Task: estimate the ML-r2SCAN with HSE06 band edges result for interstitial H in In6TeO12 (space group R-3) (remark: further charges may be stable).
Answer: ε(0/+1) − E_v 2.9 eV

Q: What does ML-DFT-r2SCAN give for La4AlGa3Rh2 (space group Amm2)?
A: The bulk modulus is 66 GPa.